Machine-learning estimates for real and hypothetical materials (not first-principles results).

At the ML-DFT (r2SCAN) level, a neutral Ir monovacancy in Sc2MnAl2Ir2 (space group Pm-3m, cubic) (Ir-rich) shows a formation energy of 2.92 eV.

At the ML-DFT (r2SCAN) level, a neutral Se vacancy in LiScSeS (space group R3m) (Se-rich) shows a formation energy of 4.24 eV.

At the ML-DFT (r2SCAN) level, a neutral Si monovacancy in β1-trinickel silicide (Si-rich) shows a formation energy of 3.49 eV.

According to ML-DFT (r2SCAN), a neutral N monovacancy in Y5AlPN3 (space group P1, triclinic) (N-rich) has a formation energy of 4.20 eV.

At the ML-r²SCAN+rVV10 level, a neutral Te monovacancy in Mg2GeTe4 (space group Pmm2, orthorhombic) (Te-rich) shows a formation energy of 1.31 eV.

According to ML-r²SCAN+U, a neutral P vacancy in Li2HP3O9 (space group P1) (P-rich) has a formation energy of 10.08 eV.

At the ML-DFT (r2SCAN) level, a neutral Pd monovacancy in YPdAl2 (space group Cmcm, orthorhombic) (Pd-rich) shows a formation energy of 3.12 eV.

According to ML-DFT (r2SCAN), a neutral N monovacancy in Ta5C4N (space group P63/mmc, hexagonal) (N-rich) has a formation energy of 2.21 eV.

At the ML-DFT (r2SCAN) level, a neutral C monovacancy in Ca3NiC4 (space group C2/m, monoclinic) (C-rich) shows a formation energy of 1.61 eV.

At the ML-r²SCAN+rVV10 level, a neutral S monovacancy in NaInP2S7 (space group C2, monoclinic) (S-rich) shows a formation energy of 1.10 eV.

According to ML-DFT (r2SCAN), a neutral Ba monovacancy in BaAgP3O9 (space group P212121, orthorhombic) (Ba-rich) has a formation energy of 9.78 eV.

According to ML-DFT (r2SCAN), a neutral U monovacancy in UWO6 (space group P21, monoclinic) (U-rich) has a formation energy of 14.98 eV.

According to ML-DFT (r2SCAN), a neutral F vacancy in Fr2KEuF6 (space group Fm-3m) (F-rich) has a formation energy of 4.61 eV.

According to ML-DFT (r2SCAN), a neutral Hf monovacancy in HfTa2Nb2Mo12Os2 (space group C2/m, monoclinic) (Hf-rich) has a formation energy of 3.99 eV.

At the ML-r²SCAN+U level, a neutral Fe monovacancy in LaFeO3 (lanthanum orthoferrite) (space group R-3c, rhombohedral) (Fe-rich) shows a formation energy of 6.48 eV.

At the ML-DFT (r2SCAN) level, a neutral monovacancy in V (vanadium) (space group Pm-3n, cubic) (V-rich) shows a formation energy of 3.09 eV.